Properties predicted by machine learning for materials that may not exist:

[ML-r²SCAN+rVV10] NdO2H(120) surface (Pmn2_1, #31) (remark: 4f levels left out): VBM depth below vacuum = 5.15 eV
[ML-r²SCAN+U] MnBi12O20(001) surface (C2, #5): VBM depth below vacuum = 4.96 eV
[ML-r2SCAN] Cs2AgTaS4 (Fddd), (001) surface: VBM depth below vacuum = 4.74 eV
[ML-r2SCAN] BaSnIr2O6 (P63/m), (10-12) surface: VBM depth below vacuum = 4.21 eV
[ML-r2SCAN] Ca2N2At (C2/c), (130) surface: VBM depth below vacuum = 3.01 eV
[ML-r2SCAN] K6SeS2(112) surface (Immm, #71): VBM depth below vacuum = 2.94 eV
[ML-r²SCAN+rVV10] SnN9(010) surface (P-1, #2): VBM depth below vacuum = 6.91 eV
[ML-r²SCAN+rVV10] PrSmS3 (R-3), (01-12) surface (remark: 4f levels left out): VBM depth below vacuum = 5.42 eV